Values estimated by a neural network for possibly hypothetical materials

According to ML-r2SCAN, the (100) surface of Au (Im-3m) has a work function of 5.03 eV.